Neither calculated nor measured, every value below is a machine-learned model's estimate of what the named method would find. Some random noise has been added.

For the 1NN complex of interstitial C with Ba on the Si sublattice in SiGe, ordered as zinc blende (the real alloy is random), surrogate HSE06 gives the binding energy (energy released when two neutral defects form a neutral pair) as about 1.1 eV.
The neutral binding energy (referenced to the two isolated neutral defects, positive if pairing is favoured) for the nearest-neighbour pair of the Ba_Si substitutional defect and a single W interstitial in SiGe (F-43m), according to surrogate HSE06, is about 2.27 eV.
Property: pair binding strength (energy by which the neutral pair lies below its separate neutral constituents); system: the nearest-neighbour pair of an extra Zr atom between lattice sites and one Ti atom in an interstitial position in Si; surrogate HSE06 value: 1.11 eV.
When the defect in Ge made by adding Na at an interstitial site to a vacancy whose nearest neighbours include four B is treated with surrogate HSE06, the trap binding energy (last interstitial only, all species neutral, positive if trapped) is 2.9 eV.
What does surrogate HSE06 give for the neutral-pair binding energy (positive when the pair is more stable than its separate neutral parts) of Ru occupying one Si site directly beside one W atom in place of a host Ge atom in SiGe? 1.1 eV.
Modelling Cd occupying one Ge site paired with a substitutional F atom at nearest-neighbour distance in germanium with surrogate HSE06, one finds that the binding energy (energy released when two neutral defects form a neutral pair) is about 2.06 eV.
